Surrogate-model predictions

According to estimated HSE06, the Ca–H complex (Ca$_\text{Mo}$–H$_\text{i}$) in molybdenite (MoS$_{2}$) (#194) has a binding energy of the complex (Ca$_\text{Mo}^{1-}$ + H$_\text{i}^{1+}$ ⇌ (Ca$_\text{Mo}$–H$_\text{i}$)$^{0}$, isolated defects minus complex) of 1.14 eV.
According to ML-HSE06, the Hf–Y complex (Hf$_\text{Ga}$–Y$_\text{Ga}$) in hexagonal GaN has a binding energy of the complex (neutral pair from neutral constituents, isolated defects minus complex) of 0.07 eV.
At the ML-HSE06 level, the Ag–La complex (Ag$_\text{Hf}$–La$_\text{Hf}$) in ferroelectric orthorhombic HfO$_{2}$ shows a binding energy of the complex (Fermi level at the host's own trapped hole's level, isolated defects minus complex) of 0.49 eV.
At the ML-HSE06 level, C on N's site next to Y on Si's site in β-Si3N4 (P63/m) shows a binding energy of the complex (Fermi level at the valence band maximum, isolated defects minus complex) of 1.35 eV.